A fitted model's guesses for real and hypothetical materials (not calculations):

## ZnNaSe2 (space group P-1), v_Zn
ML-hybrid DFT (HSE06) results
remark: further charges may be stable
(0/1+) thermodynamic transition level above the valence band edge: 0.3 eV

## Ru2LaBa3O9 (space group P63/mmc)
ML-DFT (r2SCAN) results
average electron effective mass: 5 m_0

## Ag3B2I8Br (space group P3m1)
ML-hybrid DFT (HSE06) results
estimated Eg: 3.2 eV

## Mo2TeBr6 (space group R-3)
ML-hybrid DFT (HSE06) results
estimated Eg: 1.9 eV

## In(001)/1L-MoS2 contact
ML-r2SCAN+rVV10 with HSE06 band edges results
remark: this method failed a lab check
electron injection barrier: 0.3 eV

## dinickel germanide (space group Cmcm)
ML-DFT (r2SCAN) results
estimated Eg: 0.0 eV

## MoVLaBa5O11 (space group P21/c)
ML-r2SCAN+U results
average electron effective mass: 2.4 m_0

## In0.75Ga0.25As0.8125Sb0.1875–In0.5Al0.375Ga0.125As0.75Sb0.25 heterointerface grown on InAs(001)
ML-HSE06+SOC results
remark: this method failed a lab check
valence band discontinuity ΔEv (positive if higher in In0.75Ga0.25As0.8125Sb0.1875): 0.1 eV

## Na4FeCo3O8 (space group P21)
ML-r2SCAN+U results
hole effective mass: 8 m_0

## Fm-3m Au(100)/R-3m MgB9N(0001)
ML-r2SCAN+rVV10 with HSE06 band edges results
remark: this method failed a lab check
electron injection barrier: 1.3 eV

## amorphous Fe68Si6B26 (at.%)
ML-DFT (r2SCAN) results
remark: a learned potential made the glass; the modulus is about 15% above a fully relaxed glass's
Young's modulus of elasticity: 195 GPa

## ordered Ba0.2Sr0.1Ca0.7 (space group Cmmm)
ML-DFT (r2SCAN) results
bulk elastic modulus: 14 GPa

## P41212 SiO2(100)/Cmc21 Zn2PN3(100) heterostructure
ML-r2SCAN+rVV10 with HSE06 band edges results
valence band discontinuity ΔEv (positive if higher in SiO2): -2.1 eV

## Bi7YS12 (space group P31c)
ML-r2SCAN+rVV10 results
bulk elastic modulus: 37 GPa

## amorphous Si6As26Te41Se27 (at.%)
ML-hybrid DFT (HSE06) results
remark: a learned potential made the glass
estimated bandgap without tail states: 1.7 eV

## BaSrGaCuAg3 (space group P2/m)
ML-r2SCAN+rVV10 results
shear modulus μ: 18 GPa

## ordered AuIn0.5Ga0.5 (space group P21/m)
ML-r2SCAN+rVV10 results
ΔEf: -0.2 eV atom⁻¹

## amorphous As87Sc13 oxynitride with 38% N
ML-DFT (r2SCAN) results
remark: a learned potential made the glass
estimated E_gap (incl. tail states): 2.5 eV

## ZnO–Hg0.3125Cd0.25Zn0.4375O heterointerface grown on GaN(0001)
ML-HSE06+SOC results
remark: this method failed a lab check
valence band discontinuity ΔEv (positive if higher in ZnO): -0.2 eV

## C10H12BrNO2 (space group P21)
ML-r2SCAN+rVV10 results
average electron effective mass: 6 m_0

## Sc9In2O (space group P4/mmm)
ML-DFT (r2SCAN) results
estimated Eg: 0.0 eV

## Ge3MoN4 (space group P-3m1), v_Ge^0, under germanium-rich conditions
ML-DFT (r2SCAN) results
formation enthalpy: 0.9 eV

## LuAP (space group C2221)
ML-hybrid DFT (HSE06) results
clamped-ion dielectric permittivity ε(∞): 3.6

## YSb3 (space group C2/m)
ML-DFT (r2SCAN) results
estimated Eg: 0.0 eV

## AlZnSbTe (space group R3m)
ML-hybrid DFT (HSE06) results
static dielectric constant ε0: 11

## Ga2Ca2Ba (space group I4/mmm)
ML-DFT (r2SCAN) results
estimated Eg: 0.0 eV

## SiICl (space group Cmcm), (210)-oriented surface
ML-r2SCAN+rVV10 results
surface energy: 0.1 J/m^2

## Pt2YSr (space group P4/mmm)
ML-PBEsol+SOC results
intrinsic resistivity at 300 K: 10 μΩ-cm

## CsZrV2O8 (space group P-1)
ML-r2SCAN+U results
ΔEf: -2.6 eV atom⁻¹

## hafnia (space group Pca21), Ag_i, at the chemical potential limit most favorable to the defect
ML-r2SCAN with HSE06 band edges results
remark: further charges may be stable
defect formation enthalpy with the Fermi energy at midgap: 5.8 eV

## Pt3Sn3N (space group Cmcm)
ML-DFT (r2SCAN) results
intrinsic resistivity at 300 K: 33 μΩ-cm

## GaCaSbO5 (space group C2/c), Si_Ga
ML-DD-RSH-CAM results
remark: further charges may be stable
(0/1+) thermodynamic transition level above the valence band edge: 6.0 eV